{"compound": "Ca0.5Pb0.5HfO3/LiTaO3 heterojunction grown on BaSnO3(001)", "method": "an ML model of a dielectric-dependent hybrid with spin–orbit coupling", "remark": "this method failed a lab check", "ΔE_v (first layer relative to the second layer) [eV]": 0.8}
{"compound": "β-(In0.25Ga0.75)2O3/β-(Al0.125Ga0.875)2O3 heterojunction grown on β-Ga2O3(010)", "method": "an ML model of a dielectric-dependent hybrid with spin–orbit coupling", "remark": "this method failed a lab check", "ΔE_v (first layer relative to the second layer) [eV]": 0.0}
{"compound": "PbZr0.75Ti0.25O3/BiScO3 heterojunction grown on KTaO3(001)", "method": "an ML model of a dielectric-dependent hybrid with spin–orbit coupling", "remark": "this method failed a lab check", "ΔE_v (first layer relative to the second layer) [eV]": 0.1}
{"compound": "β-Ga2O3/β-Al1.25Ga0.75O3 on β-Al0.5In0.25Ga1.25O3(−201)", "method": "an ML model of a dielectric-dependent hybrid with spin–orbit coupling", "remark": "this method failed a lab check", "ΔE_v (first layer relative to the second layer) [eV]": 0.3}
{"compound": "Ba0.5Ca0.5HfO3/Y0.5Bi0.5Sc0.25Lu0.75O3 heterojunction grown on LaAl0.5Ga0.5O3(001)", "method": "an ML model of a dielectric-dependent hybrid with spin–orbit coupling", "remark": "this method failed a lab check", "ΔE_v (first layer relative to the second layer) [eV]": -1.7}
{"compound": "PbGeO3/Ca0.5Pb0.5SnO3 heterojunction grown on LaAlO3(001)", "method": "an ML model of a dielectric-dependent hybrid with spin–orbit coupling", "remark": "this method failed a lab check", "ΔE_v (first layer relative to the second layer) [eV]": -0.1}
{"compound": "β-Al0.75In0.25GaO3/β-Al0.75Ga1.25O3 on β-Al0.5Ga1.5O3(010)", "method": "an ML model of a dielectric-dependent hybrid with spin–orbit coupling", "remark": "this method failed a lab check", "ΔE_v (first layer relative to the second layer) [eV]": 0.0}
{"compound": "YAl0.5Sc0.5O3/AgTa0.5Sb0.5O3 heterojunction grown on SrTi0.5Ge0.5O3(001)", "method": "an ML model of a dielectric-dependent hybrid with spin–orbit coupling", "remark": "this method failed a lab check", "ΔE_v (first layer relative to the second layer) [eV]": -0.5}
{"compound": "NaNbO3/LaScO3 heterojunction grown on LaScO3(001)", "method": "an ML model of a dielectric-dependent hybrid with spin–orbit coupling", "remark": "this method failed a lab check", "ΔE_v (first layer relative to the second layer) [eV]": 0.3}
{"compound": "Ba0.5Sr0.5HfO3/KTaO3 heterojunction grown on PbSnO3(001)", "method": "an ML model of a dielectric-dependent hybrid with spin–orbit coupling", "remark": "this method failed a lab check", "ΔE_v (first layer relative to the second layer) [eV]": -0.4}
{"compound": "SrHfO3/NaSbO3 heterojunction grown on K0.5Ag0.5Ta0.25Sb0.75O3(001)", "method": "an ML model of a dielectric-dependent hybrid with spin–orbit coupling", "remark": "this method failed a lab check", "ΔE_v (first layer relative to the second layer) [eV]": 0.3}
{"compound": "PbZrO3/LaScO3 heterojunction grown on SrHfO3(001)", "method": "an ML model of a dielectric-dependent hybrid with spin–orbit coupling", "remark": "this method failed a lab check", "ΔE_v (first layer relative to the second layer) [eV]": 0.8}
{"compound": "La0.5Bi0.5Al0.25Sc0.75O3/PbTiO3 on CaZr0.75Ti0.25O3(001)", "method": "an ML model of a dielectric-dependent hybrid with spin–orbit coupling", "remark": "this method failed a lab check", "ΔE_v (first layer relative to the second layer) [eV]": -0.4}
{"compound": "β-Al0.25In0.25Ga1.5O3/β-Al0.75Ga1.25O3 on β-AlGaO3(001)", "method": "an ML model of a dielectric-dependent hybrid with spin–orbit coupling", "remark": "this method failed a lab check", "ΔE_v (first layer relative to the second layer) [eV]": 0.1}
{"compound": "YScO3/K0.5Ag0.5Ta0.5Nb0.5O3 on Ba0.5Sr0.5Sn0.25Ge0.75O3(001)", "method": "an ML model of a dielectric-dependent hybrid with spin–orbit coupling", "remark": "this method failed a lab check", "ΔE_v (first layer relative to the second layer) [eV]": -0.3}
{"compound": "LaAlO3/NaNbO3 on AgNbO3(001)", "method": "an ML model of a dielectric-dependent hybrid with spin–orbit coupling", "remark": "this method failed a lab check", "ΔE_v (first layer relative to the second layer) [eV]": 0.1}
{"compound": "Sr0.5Ca0.5TiO3/PbHf0.5Ti0.5O3 on SrTiO3(001)", "method": "an ML model of a dielectric-dependent hybrid with spin–orbit coupling", "remark": "this method failed a lab check", "ΔE_v (first layer relative to the second layer) [eV]": -0.9}
{"compound": "SrSnO3/SrTiO3 on PrScO3(001)", "method": "an ML model of a dielectric-dependent hybrid with spin–orbit coupling", "remark": "this method failed a lab check", "ΔE_v (first layer relative to the second layer) [eV]": -1.0}
{"compound": "β-Al0.75Ga1.25O3/β-Al0.5In0.25Ga1.25O3 on β-Al0.75In0.5Ga0.75O3(001)", "method": "an ML model of a dielectric-dependent hybrid with spin–orbit coupling", "remark": "this method failed a lab check", "ΔE_v (first layer relative to the second layer) [eV]": -0.1}
{"compound": "YScO3/KTa0.75Nb0.25O3 heterojunction grown on PbHf0.5Sn0.5O3(001)", "method": "an ML model of a dielectric-dependent hybrid with spin–orbit coupling", "remark": "this method failed a lab check", "ΔE_v (first layer relative to the second layer) [eV]": -0.1}
{"compound": "β-(Al0.125Ga0.875)2O3/β-Al0.5In0.5GaO3 heterojunction grown on β-AlGaO3(−201)", "method": "an ML model of a dielectric-dependent hybrid with spin–orbit coupling", "remark": "this method failed a lab check", "ΔE_v (first layer relative to the second layer) [eV]": -0.5}
{"compound": "La0.5Y0.5ScO3/Ba0.5Sr0.5Zr0.25Ti0.75O3 on GdScO3(001)", "method": "an ML model of a dielectric-dependent hybrid with spin–orbit coupling", "remark": "this method failed a lab check", "ΔE_v (first layer relative to the second layer) [eV]": 0.0}
{"compound": "CaHfO3/SrSnO3 heterojunction grown on LaAlO3(001)", "method": "an ML model of a dielectric-dependent hybrid with spin–orbit coupling", "remark": "this method failed a lab check", "ΔE_v (first layer relative to the second layer) [eV]": 0.5}
{"compound": "Sr0.5Pb0.5Zr0.75Ti0.25O3/BaZr0.5Sn0.5O3 heterojunction grown on NdScO3(001)", "method": "an ML model of a dielectric-dependent hybrid with spin–orbit coupling", "remark": "this method failed a lab check", "ΔE_v (first layer relative to the second layer) [eV]": 1.4}